Surrogate-model predictions

{"compound": "film of RuO₂(100) [P4₂/mnm] on La₂O₂Te(103) [I4/mmm]", "method": "ML-estimated r2SCAN+rVV10", "remark": "this method failed a lab check: work of separation", "work of separation [J m-2]": 1.48}
{"compound": "film of AlP(110) [F4̄3m] on Ge(100) [Fd3̄m]", "method": "ML-estimated r2SCAN+rVV10", "work of separation [J m-2]": 1.4}
{"compound": "film of BaZnOS(110) [Cmcm] on Li₂S(111) [Fm3̄m]", "method": "ML-estimated r2SCAN+rVV10", "work of separation [J m-2]": 0.97}
{"compound": "I4/m Ga2Te5(100) on R-3m NaYS2(0001)", "method": "ML-estimated r2SCAN+rVV10", "work of separation [J m-2]": 0.4}
{"compound": "I41/a SrAu2O4(110) on Pnma SrCO3(100)", "method": "ML-estimated r2SCAN+rVV10", "work of separation [J m-2]": 1.22}
{"compound": "F-43m YNiSb(110) on Pnma Bi2S3(100)", "method": "ML-estimated r2SCAN+rVV10", "work of separation [J m-2]": 1.41}
{"compound": "film of CoGe(100) [C2/m] on W(100) [Pm3̄n]", "method": "ML-estimated r2SCAN+rVV10", "work of separation [J m-2]": 4.64}
{"compound": "Fm-3m YH2(111) on Pm-3n Mo3Ga(111)", "method": "ML-estimated r2SCAN+rVV10", "work of separation [J m-2]": 2.61}
{"compound": "film of Ra(110) [Im3̄m] on K₃Sb(0001) [P6₃/mmc]", "method": "ML-estimated r2SCAN+rVV10", "remark": "this method failed a lab check: work of separation", "work of separation [J m-2]": 0.28}
{"compound": "film of Ta(110) [Im3̄m] on La₂Si₂O₇(011) [P2₁/c]", "method": "ML-estimated r2SCAN+rVV10", "remark": "this method failed a lab check: work of separation", "work of separation [J m-2]": 0.96}
{"compound": "film of HfTe₃(001) [P2₁/m] on Co₂FeAl(110) [Fm3̄m]", "method": "ML-estimated r2SCAN+rVV10", "work of separation [J m-2]": 1.82}
{"compound": "film of GaN(110) [F4̄3m] on CaF₂(111) [Fm3̄m]", "method": "ML-estimated r2SCAN+rVV10", "work of separation [J m-2]": 0.99}
{"compound": "I4/mmm SrGa4(112) on Fm-3m BaF2(110)", "method": "ML-estimated r2SCAN+rVV10", "remark": "this method failed a lab check: work of separation", "work of separation [J m-2]": 0.62}
{"compound": "film of NdPt₂(110) [Fd3̄m] on Pt₃Si(101̄) [C2/m]", "method": "ML-estimated r2SCAN+rVV10", "work of separation [J m-2]": 3.75}
{"compound": "Fm-3m Ar(111) on Pmn21 Cu2MgSiS4(010)", "method": "ML-estimated r2SCAN+rVV10", "work of separation [J m-2]": 0.16}
{"compound": "film of Ru₄Si₃(001) [Pnma] on ZrAl₃(001) [I4/mmm]", "method": "ML-estimated r2SCAN+rVV10", "work of separation [J m-2]": 3.71}
{"compound": "film of LaH₂(111) [Fm3̄m] on Al(100) [Fm3̄m]", "method": "ML-estimated r2SCAN+rVV10", "work of separation [J m-2]": 1.55}
{"compound": "film of TaSb₂(001) [C2/m] on LaAlO₃(011̄2) [R3̄c]", "method": "ML-estimated r2SCAN+rVV10", "remark": "this method failed a lab check: work of separation", "work of separation [J m-2]": 2.02}
{"compound": "film of V₃B₄(110) [Immm] on Ir₂P(110) [Fm3̄m]", "method": "ML-estimated r2SCAN+rVV10", "work of separation [J m-2]": 4.22}
{"compound": "film of Si₂N₂O(110) [Cmc2₁] on SrCu₂O₂(100) [I4₁/amd]", "method": "ML-estimated r2SCAN+rVV10", "work of separation [J m-2]": 2.41}
{"compound": "P4/mmm MnIr(112) on Cc Cu2SiS3(010)", "method": "ML-estimated r2SCAN+rVV10", "remark": "this method failed a lab check: work of separation", "work of separation [J m-2]": 2.34}
{"compound": "film of TlErS₂(0001) [R3̄m] on SnSe(100) [Pnma]", "method": "ML-estimated r2SCAN+rVV10", "work of separation [J m-2]": 0.24}
{"compound": "I4/mmm MoSi2(001) on P6/mmm TaB2(10-12)", "method": "ML-estimated r2SCAN+rVV10", "work of separation [J m-2]": 3.91}
{"compound": "film of Al(111) [Fm3̄m] on MoSi₂(001) [I4/mmm]", "method": "ML-estimated r2SCAN+rVV10", "work of separation [J m-2]": 2.24}